A fitted model's guesses for known or invented materials:

Formula & Symmetry & Case & Functional & Remark & Result \\
\hline
Ba$_2$SrZn(100) & P4/mmm & - & ML-RPBE & - & adsorption energy of H by RPBE -0.42 eV \\
amorphous Ge0.5Nb0.5O1.37P0.59 on GaN & - & - & ML-r2SCAN with hybrid band edges & a learned potential made the glass; this method failed a lab check & electron barrier 1.09 eV \\
germanium & Cmce & single vacancy, at the allowed chemical potentials that minimize its formation energy & ML-r2SCAN+rVV10 with HSE06 band edges & further charges may be stable & formation energy with Fermi level in mid gap 1.93 eV \\
Fe$_3$NiSi$_4$(10$\bar{1}$) & P1 & - & ML-r²SCAN & - & surface energy 2.06 J/m2 \\